Formula & Space group & System & Theory & Remark & Result \\
\hline
In3SSe3 & I-43m & - & ML-r2SCAN+rVV10 & - & E_f -0.61 eV atom⁻¹ \\
DyIn6Ag2Pt4Au2 & P1 & - & ML-DFT-r2SCAN & - & free-carrier plasma frequency 4.39 eV \\
CrTc9Si19S(10-1) slab & Pm & - & ML-RPBE & - & adsorption energy of atomic hydrogen at the GGA-RPBE level -0.23 eV \\
Hf5Sc6Cd5Si4 & Pna21 & - & ML-DFT-r2SCAN & - & compression modulus 94 GPa \\
ordered Ti0.125Zr0.875O2 & Immm & - & ML-DFT-r2SCAN & without LO-TO splitting & highest optical phonon frequency at Γ 767 cm⁻¹ \\
Ba3PdGa2(111) slab & C2/c & - & ML-RPBE & - & adsorption energy of atomic hydrogen at the GGA-RPBE level -0.42 eV \\
β-(Al0.75In0.25)2O3/β-Al1.25In0.25Ga0.5O3 heterojunction grown on β-Al0.5Ga1.5O3(010) & - & - & an ML model of a dielectric-dependent hybrid + spin-orbit coupling & this method failed a lab check & valence band lineup (first layer measured from the second layer) -0.08 eV \\
amorphous Mo66La23Hf11 oxide & - & - & ML-r2SCAN with HSE06's shift & a learned potential made the glass; this method failed a lab check & estimated optical gap E_opt from Tauc extrapolation 4.17 eV \\
amorphous Fe–Nb–Si–B (58 at.% Fe, 9 at.% Nb, 25 at.% Si and 8 at.% B) & - & - & ML-DFT-r2SCAN & a learned potential made the glass; the modulus is about 15% above a fully relaxed glass's & Young's modulus of elasticity 166 GPa \\
BaBrF & P4/nmm & at 300 K & ML-r2SCAN+rVV10 & - & isotopically pure lattice thermal conductivity 2.70 W/(m K) \\
osmium in tungsten at 500 K & - & - & ML-DFT-r2SCAN & - & Gibbs free energy of grain boundary segregation -1.25 eV \\
AgPdLiF6 & P42nm & - & ML-DFT-r2SCAN & - & electron effective mass m* 2.56 m_e \\
amorphous Ge0.51Zn0.25Ga0.24Ox & - & - & ML-r2SCAN+rVV10 & a learned potential made the glass & Young's modulus of elasticity 77 GPa \\
Cu2Ti2PtO8 & C2/m & - & ML-r2SCAN+U, with HSE06's ε∞ & - & static dielectric constant ε_0 19.2 \\
amorphous La56Nb44 oxide & - & - & ML-r2SCAN+rVV10 & a learned potential made the glass & ΔE_form -3.41 eV atom⁻¹ \\
ordered Cd0.75Zn0.25Se & P-43m & substitutional Pt impurity at the Zn site (PtZn), under the most favorable growth conditions for the defect & ML-r2SCAN+rVV10 with HSE06 band edges & further charges may be stable & defect formation energy with E_F halfway between the VBM and CBM 1.82 eV \\
NiCu4(123) slab & I4/m & - & ML-DFT-r2SCAN & - & surface energy σ 1.83 J/m² \\
Cu13Al3 & P4/mmm & - & ML-r2SCAN, quasi-harmonic to first order & - & r²SCAN orientation-averaged coefficient of linear thermal expansion at room temperature 14.8 ppm/K \\
MgBeGeSiN4(010) slab & Pc & - & ML-DFT-r2SCAN & - & ionization energy 5.35 eV \\
Fm-3m Au(110) grown on P63mc AlN(11-20) & - & - & ML-r2SCAN+rVV10 & this method failed a lab check & ideal work of separation 1.44 J/m² \\
TiNi/diamond(111) & - & - & ML-r2SCAN with HSE06 band edges & this method failed a lab check & Schottky barrier height for electrons 3.98 eV \\
Ba3Ca3BeZn2Se9 & Cmcm & - & ML-r2SCAN+rVV10 & - & E_f -1.85 eV atom⁻¹ \\
LaPS4 & I41/acd & substitutional Zr impurity at the La site (ZrLa), under the most favorable growth conditions for the defect & ML-r2SCAN+rVV10 with HSE06 band edges & further charges may be stable & defect formation energy with E_F halfway between the VBM and CBM 0.96 eV \\
amorphous AlZrOx (Al:Zr = 94:6) & - & - & ML-r2SCAN with HSE06's shift & a learned potential made the glass; this method failed a lab check & estimated optical gap E_opt from Tauc extrapolation 5.71 eV \\
monolayer BiOCl on IrO2(110) & - & - & ML-r2SCAN+rVV10 & - & unrelaxed work of separation W_sep 0.82 J/m² \\
Zn3TeI4(100) slab & I-4m2 & - & ML-r2SCAN+rVV10 & - & ionization energy 5.97 eV \\
Rb2Sn2(PH3) & P21/c & - & ML-r2SCAN+rVV10 & - & electron effective mass m* 0.38 m_e \\
Mo9Se11 & P63/m & neutral Se vacancy (VSe), Se-rich regime & ML-DFT-r2SCAN & - & ΔE_f 2.40 eV \\
HfSnMoTe6 & P-1 & Mo and Te on each other's sites, charge: 0 & ML-DFT-r2SCAN & - & total energy change on exchanging the positions of two nearby atoms 4.13 eV \\
ZrFeAg & C2/m & - & ML-DFT-r2SCAN & - & free-carrier plasma frequency 3.10 eV \\
InAs0.9375P0.0625/Al0.125Ga0.875As0.25Sb0.75 on GaSb(001) & - & - & ML-HSE06 + spin-orbit coupling & this method failed a lab check & conduction band lineup (second layer measured from the first layer) 0.67 eV \\
NaCa2AgF8 & P-1 & - & ML-DFT-r2SCAN & - & modulus of elasticity in shear 28.4 GPa \\